AuRh$_2$Ti$_3$Y$_3$ [P$\bar{6}$2m, no. 189] by ML-r2SCAN => cohesive energy E$_c$ including the spin-orbit interaction 5.1 eV atom⁻¹
C$_{13}$H$_{15}$IO$_7$ [P1, no. 1] by ML-r²SCAN+rVV10 => cohesive energy (E$_{coh}$) 4.8 eV atom⁻¹
Ge$_4$In$_6$Nb$_9$Sn$_2$Sr$_6$ [P3m1, no. 156] by ML-r2SCAN => CIELAB lightness L* 76
CGa$_2$ [P4$_2$/nmc, no. 137] by ML-r2SCAN => magnetic moment 0.00 μB/atom